These calculated values have been blurred a little, so none is exact

When a Be-for-Ga substitution adjacent to a Sn-for-Ga substitution in wurtzite GaN (space group #186) is calculated with approximate HSE06, the E_b (energy cost of separating the pair) for neutral pair from neutral constituents is 3.7 eV. We ran approximate HSE06 on Ge on Si's site next to interstitial F in α-quartz SiO2 (space group P3221) (remark: Ge_Si–F_i can rearrange into a lower defect; F_i can rearrange into a lower defect) and found that its E_b (energy cost of separating the pair) for Ge_Si (q = 0) + Fᵢ (q = -1) ⇌ (Ge_Si-Fᵢ) (q = -1) is -0.25 eV. When a Fe-for-Ga substitution in monoclinic Ga₂O₃ is calculated with approximate HSE06, the (0/−) defect level above the top of the valence band is 3.49 eV. We ran approximate r²SCAN on Au migration by the interstitial mechanism in GeO2 (space group P3121) (α-quartz, charge +1) and found that its migration energy barrier along the [0 0 1] direction is 0.58 eV. We ran approximate HSE06 on In on Ga's site next to Si on Ga's site in zinc-blende GaAs (space group F-43m) and found that its E_b (energy cost of separating the pair) for In_Ga (q = 0) + Si_Ga (q = +1) ⇌ (In_Ga-Si_Ga) (q = +1) is 0 eV. We ran approximate HSE06 on an As-for-Si substitution adjacent to a N interstitial in 4H-SiC and found that its (2+/+) defect level below the bottom of the conduction band is 2.85 eV. When a C-for-N substitution adjacent to a N vacancy defect in hexagonal BN is calculated with approximate HSE06 (remark: C_N–v_N(0) has rearranged away from the named sites), the (+/0) defect level above the top of the valence band is 0.49 eV. When diffusion of interstitial Ge in Si (space group #227) (diamond-cubic, q = +2) is calculated with approximate r²SCAN (remark: In r2SCAN, at the highest saddle, a mostly empty level lies below the host's valence edge, so the defect may not quite hold this charge there), the migration barrier in all three dimensions is 1.38 eV. We ran approximate HSE06 on a vacancy of La next to interstitial H in rhombohedral LaAlO3 (space group R-3c) (remark: the host may rearrange around v_La–H_i(+1); the host may rearrange around v_La–H_i(0)) and found that its (+/0) defect level above the top of the valence band is -0.04 eV. When a F-for-O substitution adjacent to a Ti-for-Mg substitution in periclase (MgO) is calculated with approximate HSE06, the (3+/2+) defect level above the top of the valence band is 2.28 eV. We ran approximate HSE06 on Nb on Mo's site next to a vacancy of Mo in 2H-MoS2 (space group P63/mmc) and found that its (−/2−) defect level above the top of the valence band is 0.67 eV. We ran approximate HSE06 on diffusion of interstitial C in ZrO₂ (space group #14) (monoclinic, q = +4) and found that its migration energy barrier along the [0 0 1] direction is 0.61 eV.